Estimates, from a fitted model

Columns: ML-estimated polycrystalline shear modulus [GPa]; ML-estimated formation enthalpy [eV/atom]; ML-estimated average volume per atom [Å³/atom]; ML-estimated modulus of elasticity [GPa]; ML-estimated Debye temperature [K]
CrO5Zr: 28.5, -2.51, 15.4, 72, 371
Li4Cu0.47Ni0.53TeO6: 55, -1.86, 9.3, 139, 536
Si0.2Ge0.8O2: 35.4, -2.20, 12.7, 86, 422
Cr1.75Pt4.25P: 81, -0.44, 14.4, 214, 273
CaGa2Nd2O7: 72, -3.12, 12.6, 184, 480
Mg2.4Cd0.6Sb0.995Bi0.995Te0.01: 16.3, -0.36, 27, 41.6, 187
Fe4MnNiO8 (F-43m): 60, -1.71, 10.6, 161, 515
La0.8Nd1.2O3: 53, -3.73, 16.0, 139, 365
CoMoZr: 55, -0.22, 16.0, 157, 316
La0.98Eu0.02 (Im-3m): 13.7, -0.01, 38, 34.3, 143
Nb2Al0.92Ga0.08C (P63/mmc): 116, -0.55, 14.4, 284, 553
AgFePd: 46.1, -0.03, 14.8, 129, 278
AlNb2Ni9: 91, -0.35, 12.0, 244, 445
Ni4Sb7.7Sn4.3: 40.4, -0.23, 23, 105, 244
AlF24Hf3Li9: 35.7, -3.65, 10.6, 88, 430
AsBBa3S7: 15.8, -1.47, 26, 39.9, 222
H2O2Sr: 19.6, -2.01, 12.0, 48.4, 337
Cu2Ni5: 72, -0.03, 11.1, 193, 427
Al20.2Pr0.8V1.2: 47.7, -0.17, 17.2, 126, 438
Br11Fe3Sr: 7.0, -1.02, 30, 18.6, 139
CCr2I: 46.4, -0.17, 15.3, 118, 316
RhSi3 (P63mc): 51, -0.10, 14.6, 136, 415
Pd4Sb4Sr2Ti3: 31.0, -0.87, 21, 85, 222
La0.5Sc0.5Mn0.5Bi0.5O3.09: 66, -2.74, 12.8, 163, 392
Eu2InNi2: 27.2, -0.39, 23, 70, 205
O4ScTa: 87, -3.52, 11.5, 228, 510
BrPd3S4: 18.4, -0.34, 20, 47.6, 223
GeLuPd: 55, -1.00, 18.3, 144, 263
F3HSr: 20.9, -3.24, 13.2, 53, 333
As4Mn2N6O17Pt6: 22.7, -0.85, 15.0, 58, 252
AuRu: 75, 0.27, 15.2, 203, 278
Dy0.01Tm1.99Si0.44Be0.55Bi0.01: 38.4, -0.40, 23, 96, 246